{"compound": "Ca3BiB5O10F4", "space_group": "P4/nmm", "method": "ML-HSE06 hybrid DFT", "estimated least direct gap [eV]": 5.7}
{"compound": "Ag₄MoO₅ (silver molybdenum oxide)", "space_group": "Cmcm, no. 63", "method": "ML-HSE06 hybrid DFT", "estimated least direct gap [eV]": 2.1}
{"compound": "Li2Ni3TeO8", "space_group": "C2/m", "method": "ML-HSE06 hybrid DFT", "estimated least direct gap [eV]": 1.9}
{"compound": "K₃LaAc₂Se₆ (potassium lanthanum actinium selenide)", "space_group": "C2/m, no. 12", "method": "ML-r²SCAN+rVV10", "estimated least direct gap [eV]": 2.9}